Surrogate-model predictions

Calculations on the interface between CoAl(110) and CrB-structured VB(101) with surrogate r²SCAN+rVV10 (remark: this method has passed no lab check, and failed one on pairs that react) yield a separation work of 3.89 J/m2. Calculations on Pm-3m FeCo(110) on P63/mmc V2AlC(0001) with surrogate r²SCAN+rVV10 yield an ideal work of separation (W_sep) of 5.32 J/m2. Calculations on orthorhombic AuSn4(001) on hexagonal C(0001) with surrogate r²SCAN+rVV10 yield an ideal work of separation (W_sep) of 0.34 J/m2. With surrogate r²SCAN+rVV10, we obtain for orthorhombic YSi(001) on hexagonal Co(0001) an ideal work of separation (W_sep) of 2.8 J/m2.